Wherever a method is named below, the value is a machine-learned estimate of what it would give, not a calculation or measurement. Some random noise has been added.

In the case of a defect pair of a Ni atom occupying a W lattice site and a Sb atom occupying a S lattice site in 2H-WS2, the binding energy (positive if they attract) (between neutral defects) from ML-HSE is about 1.08 eV.
Turning to tantalum at a site normally held by Mo and one zinc atom in place of a host Mo atom in adjacent positions in the single-layer MoSe2 lattice, the ML-HSE pair binding energy (neutral charge states, negative if unbound) amounts to 0.7 eV.
With exchange and correlation described by ML-HSE, the pair binding energy (isolated defects minus complex) for neutral pair from neutral constituents for Se on N's site next to interstitial Ti in BN (F-43m) is about 0.8 eV.
Method: ML-HSE; property: E_bind (energy cost of separating the pair) for neutral defects; structure: interstitial Ti paired with interstitial Ti in bixbyite In2O3; value: -0.8 eV.
Estimated binding energy Eb for neutral pair from neutral constituents (> 0 is attractive) for a complex of an interstitial Nb atom and Sc on the Al site (Nb_i–Sc_Al) in corundum (aluminum(III) oxide) (ML-HSE): about 1.3 eV.
For a pair made of vanadium at an interstitial site and an aluminum-for-cadmium substitution in cadmium telluride (CdTe), the E_b (neutral defects, energy cost of separating the pair) at the ML-HSE level of theory is 0.6 eV.
The ML-HSE number for the pair binding energy for neutral pair from neutral constituents (isolated defects minus complex) of F on Sb's site next to interstitial Pd in zinc-blende GaSb (F-43m) is 2.2 eV.
